{"compound": "GaP–AlSb heterointerface, coherently strained to (110)-oriented InP", "method": "ML-HSE06 + spin-orbit coupling", "remark": "this method failed a lab check", "hole barrier from the first layer into the second [eV]": -0.58}
{"compound": "Zn0.125Mg0.875S0.875Se0.125–GaAs heterointerface, coherently strained to (110)-oriented GaAs", "method": "ML-HSE06 + spin-orbit coupling", "remark": "this method failed a lab check", "hole barrier from the first layer into the second [eV]": -2.28}
{"compound": "InAsP (P content 50%)–AlSb heterointerface, coherently strained to (001)-oriented InAs", "method": "ML-HSE06 + spin-orbit coupling", "remark": "this method failed a lab check", "hole barrier from the first layer into the second [eV]": -0.37}
{"compound": "ZnCdSe (Zn content 62.5%)–GaAsSb (Sb content 56.25%) heterointerface, coherently strained to (110)-oriented In0.8125Ga0.1875As", "method": "ML-HSE06 + spin-orbit coupling", "remark": "this method failed a lab check", "hole barrier from the first layer into the second [eV]": -1.29}
{"compound": "AlAsSb (Sb content 12.5%)–In0.625Al0.375As0.8125Sb0.1875 heterointerface, coherently strained to (001)-oriented In0.4375Ga0.5625As", "method": "ML-HSE06 + spin-orbit coupling", "remark": "this method failed a lab check", "hole barrier from the first layer into the second [eV]": -0.44}
{"compound": "InGaAs (In content 50%)–InGaP (In content 87.5%) heterointerface, coherently strained to (001)-oriented In0.625Al0.375As", "method": "ML-HSE06 + spin-orbit coupling", "remark": "this method failed a lab check", "hole barrier from the first layer into the second [eV]": 0.37}
{"compound": "Al0.1875Ga0.8125N/Cd0.25Zn0.75O on ZnO(0001)", "method": "ML-HSE06 + spin-orbit coupling", "remark": "this method failed a lab check", "hole barrier from the first layer into the second [eV]": -0.24}
{"compound": "CdSe–ZnMgTe (Zn content 75%) heterointerface, coherently strained to (001)-oriented Zn0.75Cd0.25Te", "method": "ML-HSE06 + spin-orbit coupling", "remark": "this method failed a lab check", "hole barrier from the first layer into the second [eV]": -0.57}
{"compound": "AlAsSb (Sb content 37.5%)–InAlAs (In content 68.75%) heterointerface, coherently strained to (001)-oriented InAs0.125P0.875", "method": "ML-HSE06 + spin-orbit coupling", "remark": "this method failed a lab check", "hole barrier from the first layer into the second [eV]": 0.07}
{"compound": "Al0.1875Ga0.8125As0.0625Sb0.9375–HgCdSe (Hg content 31.25%) heterointerface, coherently strained to (110)-oriented AlAs0.5Sb0.5", "method": "ML-HSE06 + spin-orbit coupling", "remark": "this method failed a lab check", "hole barrier from the first layer into the second [eV]": 1.12}
{"compound": "ZnSe–AlGaAs (Al content 87.5%) heterointerface, coherently strained to (001)-oriented GaAs", "method": "ML-HSE06 + spin-orbit coupling", "remark": "this method failed a lab check", "hole barrier from the first layer into the second [eV]": -0.51}
{"compound": "HgZnTe (Hg content 56.25%)–AlSb heterointerface, coherently strained to (001)-oriented GaSb", "method": "ML-HSE06 + spin-orbit coupling", "remark": "this method failed a lab check", "hole barrier from the first layer into the second [eV]": 0.14}
{"compound": "Cd0.5Mg0.5S0.4375Se0.5625–Al0.0625Ga0.9375As0.8125P0.1875 heterointerface, coherently strained to (001)-oriented InP", "method": "ML-HSE06 + spin-orbit coupling", "remark": "this method failed a lab check", "hole barrier from the first layer into the second [eV]": -1.54}
{"compound": "In0.375Ga0.625As0.125Sb0.875–In0.1875Al0.75Ga0.0625As0.8125Sb0.1875 heterointerface, coherently strained to (110)-oriented GaSb", "method": "ML-HSE06 + spin-orbit coupling", "remark": "this method failed a lab check", "hole barrier from the first layer into the second [eV]": 0.68}
{"compound": "In0.3125Ga0.6875P/In0.125Al0.875As on InP(001)", "method": "ML-HSE06 + spin-orbit coupling", "remark": "this method failed a lab check", "hole barrier from the first layer into the second [eV]": 0.19}
{"compound": "ZnSeTe (Te content 56.25%)–InAlAs (In content 12.5%) heterointerface, coherently strained to (001)-oriented InP", "method": "ML-HSE06 + spin-orbit coupling", "remark": "this method failed a lab check", "hole barrier from the first layer into the second [eV]": 0.02}
{"compound": "In0.125Ga0.875As0.4375Sb0.5625–In0.125Al0.5625Ga0.3125P heterointerface, coherently strained to (001)-oriented GaAs", "method": "ML-HSE06 + spin-orbit coupling", "remark": "this method failed a lab check", "hole barrier from the first layer into the second [eV]": 1.45}
{"compound": "GaN/Cd0.125Zn0.875O on ZnO(0001)", "method": "ML-HSE06 + spin-orbit coupling", "remark": "this method failed a lab check", "hole barrier from the first layer into the second [eV]": -0.10}
{"compound": "SiGe (Ge content 25%)–SiGe (Ge content 40.625%) heterointerface, coherently strained to (001)-oriented Ge", "method": "ML-HSE06 + spin-orbit coupling", "remark": "this method failed a lab check", "hole barrier from the first layer into the second [eV]": -0.08}
{"compound": "Al0.1875Ga0.8125As0.875P0.125/In0.25Ga0.75As on InP(001)", "method": "ML-HSE06 + spin-orbit coupling", "remark": "this method failed a lab check", "hole barrier from the first layer into the second [eV]": -0.04}
{"compound": "MgS0.25Se0.6875Te0.0625–AlAsSb (Sb content 25%) heterointerface, coherently strained to (001)-oriented In0.5Al0.5As", "method": "ML-HSE06 + spin-orbit coupling", "remark": "this method failed a lab check", "hole barrier from the first layer into the second [eV]": -1.61}
{"compound": "Hg0.5625Zn0.4375S/MgS on Hg0.5625Zn0.4375S(110)", "method": "ML-HSE06 + spin-orbit coupling", "remark": "this method failed a lab check", "hole barrier from the first layer into the second [eV]": 1.28}
{"compound": "AlP–In0.1875Al0.125Ga0.6875As0.8125P0.1875 heterointerface, coherently strained to (001)-oriented GaP", "method": "ML-HSE06 + spin-orbit coupling", "remark": "this method failed a lab check", "hole barrier from the first layer into the second [eV]": -1.21}
{"compound": "In0.3125Al0.625Ga0.0625Sb–Al0.5625Ga0.4375As0.125Sb0.875 heterointerface, coherently strained to (001)-oriented InP", "method": "ML-HSE06 + spin-orbit coupling", "remark": "this method failed a lab check", "hole barrier from the first layer into the second [eV]": 0.18}
{"compound": "GaAsP (P content 43.75%)–InGaAs (In content 31.25%) heterointerface, coherently strained to (110)-oriented GaAs", "method": "ML-HSE06 + spin-orbit coupling", "remark": "this method failed a lab check", "hole barrier from the first layer into the second [eV]": -0.32}
{"compound": "GaN–In0.1875Al0.25Ga0.5625P heterointerface, coherently strained to (0001)-oriented In0.0625Ga0.9375N", "method": "ML-HSE06 + spin-orbit coupling", "remark": "this method failed a lab check", "hole barrier from the first layer into the second [eV]": -0.46}
{"compound": "AlGaSb (Al content 81.25%)–AlGaSb (Al content 6.25%) heterointerface, coherently strained to (110)-oriented GaAs", "method": "ML-HSE06 + spin-orbit coupling", "remark": "this method failed a lab check", "hole barrier from the first layer into the second [eV]": -0.32}
{"compound": "GaAsP (P content 81.25%)–Al0.125Ga0.875As0.8125P0.1875 heterointerface, coherently strained to (001)-oriented GaAs", "method": "ML-HSE06 + spin-orbit coupling", "remark": "this method failed a lab check", "hole barrier from the first layer into the second [eV]": -0.09}
{"compound": "ZnO–InGaN (In content 6.25%) heterointerface, coherently strained to (0001)-oriented AlN", "method": "ML-HSE06 + spin-orbit coupling", "remark": "this method failed a lab check", "hole barrier from the first layer into the second [eV]": 0.01}
{"compound": "GaAs0.625P0.375/In0.75Ga0.25P on GaAs(001)", "method": "ML-HSE06 + spin-orbit coupling", "remark": "this method failed a lab check", "hole barrier from the first layer into the second [eV]": 0.26}
{"compound": "In0.3125Al0.6875As0.4375Sb0.5625–In0.1875Al0.75Ga0.0625As0.4375Sb0.5625 heterointerface, coherently strained to (001)-oriented InAs0.8125P0.1875", "method": "ML-HSE06 + spin-orbit coupling", "remark": "this method failed a lab check", "hole barrier from the first layer into the second [eV]": 0.05}
{"compound": "GaAs–In0.3125Al0.4375Ga0.25As0.5Sb0.5 heterointerface, coherently strained to (001)-oriented AlAs", "method": "ML-HSE06 + spin-orbit coupling", "remark": "this method failed a lab check", "hole barrier from the first layer into the second [eV]": -0.54}